ML-r2SCAN meta-GGA gives monoclinic SrSnO2 in P21/c, #14 an estimated band gap volume deformation potential of 2.39 eV.

ML-r2SCAN+U predicts that monoclinic Ni(CrO)2(AsO4)2 in P21/c, #14 has an estimated band gap volume deformation potential of 0.49 eV.

ML-r2SCAN meta-GGA predicts that Mg4Ag4BiRh3F24 in P4mm has an estimated band gap volume deformation potential of 0.50 eV.

ML-r2SCAN+rVV10 gives triclinic CsSnTe3 in P-1, #2 an estimated band gap volume deformation potential of 2.35 eV.

ML-r2SCAN+rVV10 predicts that orthorhombic BaPd3S6 in Cmc21, #36 has an estimated band gap volume deformation potential of 1.14 eV.

ML-r2SCAN+U gives tetragonal LiH2F6 in P42/mnm, #136 an estimated band gap volume deformation potential of 0.07 eV.

ML-r2SCAN meta-GGA gives hexagonal Tl3PO4 in P63, #173 an estimated band gap volume deformation potential of 1.50 eV.

ML-r2SCAN meta-GGA gives rhombohedral BaTl2O4 in R3c, #161 an estimated band gap volume deformation potential of -1.82 eV.

ML-r2SCAN+U predicts that triclinic BaMnCo2F8 in P-1, #2 has an estimated band gap volume deformation potential of 0.45 eV.

ML-r2SCAN meta-GGA predicts that cubic CaGeF6 in Fm-3m, #225 has an estimated band gap volume deformation potential of -5.30 eV.

ML-r2SCAN meta-GGA predicts that Al2SiO4F2 in Pnma has an estimated band gap volume deformation potential of -9.34 eV.

ML-r2SCAN meta-GGA predicts that cubic Sr2Zr3O8 in Im-3m, #229 has an estimated band gap volume deformation potential of -1.03 eV.

ML-r2SCAN+U gives monoclinic Ba2HgF8 in C2/m, #12 an estimated band gap volume deformation potential of 0.53 eV.

ML-r2SCAN meta-GGA gives triclinic Cs11Sb3O13 in P1, #1 an estimated band gap volume deformation potential of -2.91 eV.

ML-r2SCAN+U predicts that rhombohedral GeNiMn3O8 in R-3m, #166 has an estimated band gap volume deformation potential of 0.94 eV.

ML-r2SCAN meta-GGA gives tetragonal ordered Mg0.5Cd0.5GeP2 in I-4, #82 an estimated band gap volume deformation potential of -2.34 eV.

ML-r2SCAN+U predicts that cubic KCoF3 in Pm-3m, #221 has an estimated band gap volume deformation potential of 1.54 eV.

ML-r2SCAN+rVV10 predicts that CuNiS4O10 in Cm has an estimated band gap volume deformation potential of -0.25 eV.

ML-r2SCAN meta-GGA gives orthorhombic BaSc2Se4 in Cmcm, #63 an estimated band gap volume deformation potential of 2.85 eV.

ML-r2SCAN meta-GGA predicts that orthorhombic BaCa2ZrO5 in Immm, #71 has an estimated band gap volume deformation potential of -0.51 eV.

ML-r2SCAN meta-GGA predicts that ZnGa4P4S in R3m has an estimated band gap volume deformation potential of 0.55 eV.

ML-r2SCAN meta-GGA predicts that C17H16O5 in P-1 has an estimated band gap volume deformation potential of 1.02 eV.

ML-r2SCAN+rVV10 gives Bi4HgS7 in Cm an estimated band gap volume deformation potential of 1.65 eV.